Machine-learning estimates, not calculations

monoclinic NdSe2(100)/cubic LiBr(100) interface
functional: ML-r2SCAN+rVV10
interfacial work of separation: 0.37 J/m^2

R-3m Bi(0001) on Cmcm TaB(010)
functional: ML-r2SCAN+rVV10
interfacial work of separation: 1.88 J/m^2

Pnnm Pd2B(101) on Pnnm Ti2Se(010)
functional: ML-r2SCAN+rVV10
interfacial work of separation: 2.85 J/m^2

cubic Ta(100)/tetragonal Zr2Ni(101) interface
functional: ML-r2SCAN+rVV10
interfacial work of separation: 3.96 J/m^2

Os(0001)/MoO3(100) interface
functional: ML-r2SCAN+rVV10
remark: this method failed a lab check: a work of adhesion's change between two substrates
interfacial work of separation: 1.2 J/m^2

rhombohedral Y2C(10-14)/orthorhombic Ga(100) interface
functional: ML-r2SCAN+rVV10
interfacial work of separation: 2.14 J/m^2

P63/mmc Zr(10-11) on R-3 SbI3(0001)
functional: ML-r2SCAN+rVV10
remark: this method failed a lab check: work of separation
interfacial work of separation: 1.96 J/m^2

Pt(001)/HfSi2(111) interface
functional: ML-r2SCAN+rVV10
remark: this method has passed no lab check, and failed one on pairs that react
interfacial work of separation: 4.69 J/m^2

cubic LaPb3(100)/cubic MgAu(110) interface
functional: ML-r2SCAN+rVV10
interfacial work of separation: 1.45 J/m^2

rhombohedral SrZrN2(10-14)/orthorhombic RbO(001) interface
functional: ML-r2SCAN+rVV10
interfacial work of separation: 0.26 J/m^2

cubic NdMg2(110)/hexagonal Ti3Se4(10-10) interface
functional: ML-r2SCAN+rVV10
interfacial work of separation: 1.72 J/m^2

Sr(001)/diamond-type C(111) interface
functional: ML-r2SCAN+rVV10
remark: this method failed its lab check
interfacial work of separation: 1.25 J/m^2